amorphous Al0.48Mg0.3Si0.22O1.46 | ML-r2SCAN (remark: a learned potential made the glass) | energy of formation (E_form): -3.02 eV/atom
amorphous Ge46Sb24Te23Se7 | ML-r²SCAN+D3 (remark: a learned potential made the glass) | energy of formation (E_form): 0.03 eV/atom
amorphous Bi0.59As0.28O0.13 | ML-r²SCAN+D3 (remark: a learned potential made the glass) | energy of formation (E_form): -0.34 eV/atom
amorphous Ga0.14As0.19S0.67 | ML-r²SCAN+D3 (remark: a learned potential made the glass) | energy of formation (E_form): -0.22 eV/atom